- tetragonal Ni4Ta in #87: ML-r2SCAN widest phonon gap 0 cm-1
- orthorhombic CuCa2Cl4F2 in #31: ML-r2SCAN widest phonon gap 17 cm-1
- tetragonal CdCu2SiSe4 in #121: ML-r²SCAN+rVV10 widest phonon gap 148 cm-1
- orthorhombic GaAuBaSe3 in #20: ML-r2SCAN widest phonon gap 20 cm-1
- Y6PtN12 in Ama2: ML-r2SCAN widest phonon gap 667 cm-1
- Mg4TeSeO2 in I-42m: ML-r²SCAN+rVV10 widest phonon gap 31 cm-1
- Rb2MnH6 in Fm-3m: ML-r²SCAN+U+rVV10 widest phonon gap 575 cm-1
- Hf6Sc16Bi7 in Fm-3m: ML-r2SCAN widest phonon gap 8 cm-1
- rhombohedral Al2CF2 in #166: ML-r²SCAN+rVV10 widest phonon gap 33 cm-1
- monoclinic CuGe2O5 in #11: ML-r²SCAN+U widest phonon gap 71 cm-1
- orthorhombic YMn2O4Cl in #57: ML-r²SCAN+U widest phonon gap 7 cm-1
- monoclinic FeBSbO6 in #15: ML-r²SCAN+U widest phonon gap 69 cm-1
- tetragonal PtTiO4 in #109: ML-r2SCAN widest phonon gap 37 cm-1
- hexagonal Ga3Li2KO6 in #189: ML-r²SCAN+U widest phonon gap 23 cm-1
- cubic IrYRa2O6 in #225: ML-r2SCAN widest phonon gap 127 cm-1
- KHgZn2(BO3)2F in P1: ML-r2SCAN widest phonon gap 239 cm-1
- monoclinic MnLiNaO2 in #12: ML-r²SCAN+U widest phonon gap 7 cm-1
- HfCr2Ni8TeP4 in C2/m: ML-r2SCAN widest phonon gap 32 cm-1
- trigonal Mg6N3I2Br in #164: ML-r2SCAN widest phonon gap 16 cm-1
- rhombohedral ZnBa2B6O12 in #148: ML-r2SCAN widest phonon gap 188 cm-1
- Ag(Se2)4 in R-3m: ML-r2SCAN widest phonon gap 19 cm-1
- Ca11Y2Pb2S16 in P-1: ML-r²SCAN+rVV10 widest phonon gap 0 cm-1
- cubic ReLaSr2O6 in #225: ML-r2SCAN widest phonon gap 74 cm-1
- Sm3U3TaAg3MoO19 in P21/c: ML-r2SCAN widest phonon gap 19 cm-1
- hexagonal ZrAl2Y2Ba5O13 in #194: ML-r2SCAN widest phonon gap 111 cm-1
- monoclinic Ru14H10O6U in #12: ML-r²SCAN+rVV10 widest phonon gap 1020 cm-1
- monoclinic SnSr5Te6 in #12: ML-r²SCAN+rVV10 widest phonon gap 0 cm-1
- monoclinic PbMo3Bi3O12F5 in #12: ML-r2SCAN widest phonon gap 172 cm-1
- apatite-type Mn3Ba5O12Cl: ML-r²SCAN+U widest phonon gap 346 cm-1
- Na3Sr3Sb2P in P-62m: ML-r²SCAN+rVV10 widest phonon gap 7 cm-1
- orthorhombic SnSr2Sb2 in #64: ML-r2SCAN widest phonon gap 7 cm-1
- rhombohedral In2CF2 in #166: ML-r²SCAN+rVV10 widest phonon gap 117 cm-1